A fitted model's guesses for possibly hypothetical materials (not calculations):

formula & functional & remark & result \\
\hline
Ga₀.₂₅Al₀.₇₅As/InP₀.₃₁₂₅As₀.₆₈₇₅, (001) orientation, at the in-plane lattice constant of AlAs₀.₈₇₅P₀.₁₂₅ & ML-HSE06 with spin–orbit coupling & this method failed a lab check & barrier height for holes going from Al₀.₇₅Ga₀.₂₅As to InAs₀.₆₈₇₅P₀.₃₁₂₅ -0.59 eV \\
Al₀.₁₂₅In₀.₈₇₅As/AlSb, (001) orientation, at the in-plane lattice constant of InP & ML-HSE06 with spin–orbit coupling & this method failed a lab check & barrier height for holes going from In₀.₈₇₅Al₀.₁₂₅As to AlSb -0.43 eV \\
AlAs0.3125Sb0.6875/In0.3125Al0.6875Sb on GaSb(001) & ML-HSE06 with spin–orbit coupling & this method failed a lab check & barrier height for holes going from AlAs₀.₃₁₂₅Sb₀.₆₈₇₅ to In₀.₃₁₂₅Al₀.₆₈₇₅Sb -0.35 eV \\
Al0.0625Ga0.9375Sb/AlAs0.625Sb0.375 on GaSb(001) & ML-HSE06 with spin–orbit coupling & this method failed a lab check & barrier height for holes going from Al₀.₀₆₂₅Ga₀.₉₃₇₅Sb to AlAs₀.₆₂₅Sb₀.₃₇₅ 0.57 eV \\
In₀.₀₆₂₅Al₀.₉₃₇₅As₀.₂₅Sb₀.₇₅/AlSb, (001) orientation, at the in-plane lattice constant of GaAs & ML-HSE06 with spin–orbit coupling & this method failed a lab check & barrier height for holes going from In₀.₀₆₂₅Al₀.₉₃₇₅As₀.₂₅Sb₀.₇₅ to AlSb -0.15 eV \\
Al₀.₃₇₅In₀.₆₂₅As/GaP₀.₁₂₅As₀.₈₇₅, (001) orientation, at the in-plane lattice constant of InP & ML-HSE06 with spin–orbit coupling & this method failed a lab check & barrier height for holes going from In₀.₆₂₅Al₀.₃₇₅As to GaAs₀.₈₇₅P₀.₁₂₅ -0.32 eV \\
AlAs/AlAs0.75Sb0.25 on GaAs(001) & ML-HSE06 with spin–orbit coupling & this method failed a lab check & barrier height for holes going from AlAs to AlAs₀.₇₅Sb₀.₂₅ -0.53 eV \\
In₀.₃₇₅Al₀.₆₂₅P₀.₉₃₇₅Sb₀.₀₆₂₅/ZnTe₀.₆₂₅Se₀.₃₇₅, (001) orientation, at the in-plane lattice constant of InP & ML-HSE06 with spin–orbit coupling & this method failed a lab check & barrier height for holes going from In₀.₃₇₅Al₀.₆₂₅P₀.₉₃₇₅Sb₀.₀₆₂₅ to ZnSe₀.₃₇₅Te₀.₆₂₅ -0.13 eV \\
InAs0.875Sb0.125/Al0.75Ga0.25Sb on InAs(110) & ML-HSE06 with spin–orbit coupling & this method failed a lab check & barrier height for holes going from InAs₀.₈₇₅Sb₀.₁₂₅ to Al₀.₇₅Ga₀.₂₅Sb -0.18 eV \\
Ga₀.₂₅In₀.₇₅As/Ga₀.₆₈₇₅In₀.₃₁₂₅Sb, (110) orientation, at the in-plane lattice constant of GaSb & ML-HSE06 with spin–orbit coupling & this method failed a lab check & barrier height for holes going from In₀.₇₅Ga₀.₂₅As to In₀.₃₁₂₅Ga₀.₆₈₇₅Sb -0.66 eV \\
In0.5Ga0.5P/Al0.125Ga0.875As on Ge(110) & ML-HSE06 with spin–orbit coupling & this method failed a lab check & barrier height for holes going from In₀.₅Ga₀.₅P to Al₀.₁₂₅Ga₀.₈₇₅As -0.40 eV \\
Cd0.8125Mg0.1875Se/MgSe on ZnTe(001) & ML-HSE06 with spin–orbit coupling & this method failed a lab check & barrier height for holes going from Cd₀.₈₁₂₅Mg₀.₁₈₇₅Se to MgSe 0.60 eV \\
GaAs/In₀.₃₇₅Al₀.₀₆₂₅Ga₀.₅₆₂₅As₀.₁₂₅P₀.₈₇₅, (001) orientation, at the in-plane lattice constant of GaAs & ML-HSE06 with spin–orbit coupling & this method failed a lab check & barrier height for holes going from GaAs to In₀.₃₇₅Al₀.₀₆₂₅Ga₀.₅₆₂₅As₀.₁₂₅P₀.₈₇₅ 0.40 eV \\
Al0.75Ga0.25Sb/In0.4375Al0.5625As0.9375Sb0.0625 on In0.6875Ga0.3125As(001) & ML-HSE06 with spin–orbit coupling & this method failed a lab check & barrier height for holes going from Al₀.₇₅Ga₀.₂₅Sb to In₀.₄₃₇₅Al₀.₅₆₂₅As₀.₉₃₇₅Sb₀.₀₆₂₅ 0.67 eV \\
AlSb₀.₂₅As₀.₇₅/InP₀.₅As₀.₅, (001) orientation, at the in-plane lattice constant of InP & ML-HSE06 with spin–orbit coupling & this method failed a lab check & barrier height for holes going from AlAs₀.₇₅Sb₀.₂₅ to InAs₀.₅P₀.₅ -0.02 eV \\
In₀.₄₃₇₅Al₀.₅₆₂₅As₀.₈₇₅P₀.₁₂₅/ZnSe, (001) orientation, at the in-plane lattice constant of InP & ML-HSE06 with spin–orbit coupling & this method failed a lab check & barrier height for holes going from In₀.₄₃₇₅Al₀.₅₆₂₅As₀.₈₇₅P₀.₁₂₅ to ZnSe 0.43 eV \\
Hg₀.₀₆₂₅Zn₀.₆₂₅Cd₀.₃₁₂₅S/Al₀.₃₁₂₅In₀.₆₈₇₅As, (001) orientation, at the in-plane lattice constant of CdS & ML-HSE06 with spin–orbit coupling & this method failed a lab check & barrier height for holes going from Hg₀.₀₆₂₅Zn₀.₆₂₅Cd₀.₃₁₂₅S to In₀.₆₈₇₅Al₀.₃₁₂₅As -1.05 eV \\
Ga₀.₇₅Al₀.₂₅Sb/In₀.₆₈₇₅Ga₀.₃₁₂₅As₀.₆₈₇₅P₀.₃₁₂₅, (001) orientation, at the in-plane lattice constant of InP & ML-HSE06 with spin–orbit coupling & this method failed a lab check & barrier height for holes going from Al₀.₂₅Ga₀.₇₅Sb to In₀.₆₈₇₅Ga₀.₃₁₂₅As₀.₆₈₇₅P₀.₃₁₂₅ 0.85 eV \\
InAs/In₀.₃₇₅Al₀.₆₂₅As₀.₆₂₅P₀.₃₇₅, (001) orientation, at the in-plane lattice constant of InAs₀.₉₃₇₅P₀.₀₆₂₅ & ML-HSE06 with spin–orbit coupling & this method failed a lab check & barrier height for holes going from InAs to In₀.₃₇₅Al₀.₆₂₅As₀.₆₂₅P₀.₃₇₅ 0.18 eV \\
In₀.₄₃₇₅Al₀.₅₆₂₅As₀.₂₅P₀.₇₅/CdS, (001) orientation, at the in-plane lattice constant of InP & ML-HSE06 with spin–orbit coupling & this method failed a lab check & barrier height for holes going from In₀.₄₃₇₅Al₀.₅₆₂₅As₀.₂₅P₀.₇₅ to CdS 0.94 eV \\
Al₀.₅₆₂₅Ga₀.₄₃₇₅As₀.₈₁₂₅P₀.₁₈₇₅/In₀.₂₅Al₀.₆₈₇₅Ga₀.₀₆₂₅As, (001) orientation, at the in-plane lattice constant of GaAs & ML-HSE06 with spin–orbit coupling & this method failed a lab check & barrier height for holes going from Al₀.₅₆₂₅Ga₀.₄₃₇₅As₀.₈₁₂₅P₀.₁₈₇₅ to In₀.₂₅Al₀.₆₈₇₅Ga₀.₀₆₂₅As -0.10 eV \\
In₀.₆₂₅Ga₀.₃₇₅As₀.₈₇₅P₀.₁₂₅/Ga₀.₁₂₅In₀.₈₇₅P, (001) orientation, at the in-plane lattice constant of InP & ML-HSE06 with spin–orbit coupling & this method failed a lab check & barrier height for holes going from In₀.₆₂₅Ga₀.₃₇₅As₀.₈₇₅P₀.₁₂₅ to In₀.₈₇₅Ga₀.₁₂₅P 0.37 eV \\
InAs0.1875P0.8125/In0.125Al0.6875Ga0.1875As0.625Sb0.375 on InP(001) & ML-HSE06 with spin–orbit coupling & this method failed a lab check & barrier height for holes going from InAs₀.₁₈₇₅P₀.₈₁₂₅ to In₀.₁₂₅Al₀.₆₈₇₅Ga₀.₁₈₇₅As₀.₆₂₅Sb₀.₃₇₅ -0.38 eV \\
In0.1875Ga0.8125As/GaAs0.25P0.75 on GaP(110) & ML-HSE06 with spin–orbit coupling & this method failed a lab check & barrier height for holes going from In₀.₁₈₇₅Ga₀.₈₁₂₅As to GaAs₀.₂₅P₀.₇₅ 0.67 eV \\
Ga₀.₄₃₇₅In₀.₅₆₂₅As/In₀.₁₈₇₅Al₀.₇₅Ga₀.₀₆₂₅As₀.₅Sb₀.₅, (110) orientation, at the in-plane lattice constant of InP & ML-HSE06 with spin–orbit coupling & this method failed a lab check & barrier height for holes going from In₀.₅₆₂₅Ga₀.₄₃₇₅As to In₀.₁₈₇₅Al₀.₇₅Ga₀.₀₆₂₅As₀.₅Sb₀.₅ -0.14 eV \\
Ga₀.₆₂₅Al₀.₃₇₅As/Al₀.₅Ga₀.₅As₀.₅P₀.₅, (001) orientation, at the in-plane lattice constant of GaAs & ML-HSE06 with spin–orbit coupling & this method failed a lab check & barrier height for holes going from Al₀.₃₇₅Ga₀.₆₂₅As to Al₀.₅Ga₀.₅As₀.₅P₀.₅ 0.24 eV \\
InAs0.9375Sb0.0625/ZnS0.3125Te0.6875 on InAs(110) & ML-HSE06 with spin–orbit coupling & this method failed a lab check & barrier height for holes going from InAs₀.₉₃₇₅Sb₀.₀₆₂₅ to ZnS₀.₃₁₂₅Te₀.₆₈₇₅ 0.28 eV \\
In₀.₄₃₇₅Al₀.₅₆₂₅As₀.₇₅Sb₀.₂₅/Al₀.₃₇₅In₀.₆₂₅P, (001) orientation, at the in-plane lattice constant of AlP & ML-HSE06 with spin–orbit coupling & this method failed a lab check & barrier height for holes going from In₀.₄₃₇₅Al₀.₅₆₂₅As₀.₇₅Sb₀.₂₅ to In₀.₆₂₅Al₀.₃₇₅P 0.97 eV \\
In₀.₁₂₅Al₀.₀₆₂₅Ga₀.₈₁₂₅As/Ga₀.₂₅Al₀.₇₅As, (001) orientation, at the in-plane lattice constant of AlAs₀.₈₁₂₅P₀.₁₈₇₅ & ML-HSE06 with spin–orbit coupling & this method failed a lab check & barrier height for holes going from In₀.₁₂₅Al₀.₀₆₂₅Ga₀.₈₁₂₅As to Al₀.₇₅Ga₀.₂₅As 0.47 eV \\
Ga₀.₈₇₅In₀.₁₂₅As/In₀.₀₆₂₅Al₀.₈₁₂₅Ga₀.₁₂₅As, (110) orientation, at the in-plane lattice constant of Ge & ML-HSE06 with spin–orbit coupling & this method failed a lab check & barrier height for holes going from In₀.₁₂₅Ga₀.₈₇₅As to In₀.₀₆₂₅Al₀.₈₁₂₅Ga₀.₁₂₅As 0.50 eV \\
In0.625Al0.0625Ga0.3125As/In0.3125Al0.6875As0.625Sb0.375 on InP(001) & ML-HSE06 with spin–orbit coupling & this method failed a lab check & barrier height for holes going from In₀.₆₂₅Al₀.₀₆₂₅Ga₀.₃₁₂₅As to In₀.₃₁₂₅Al₀.₆₈₇₅As₀.₆₂₅Sb₀.₃₇₅ -0.16 eV \\
In₀.₆₂₅Al₀.₀₆₂₅Ga₀.₃₁₂₅As/CdS, (001) orientation, at the in-plane lattice constant of InAs & ML-HSE06 with spin–orbit coupling & this method failed a lab check & barrier height for holes going from In₀.₆₂₅Al₀.₀₆₂₅Ga₀.₃₁₂₅As to CdS 1.22 eV \\